Estimates for ideal, clean interfaces

ML-r2SCAN+rVV10 gives the hexagonal CuAlO2 (11-20)/orthorhombic Ta3N5 (001) interface an ideal work of separation of 1.64 J m-2.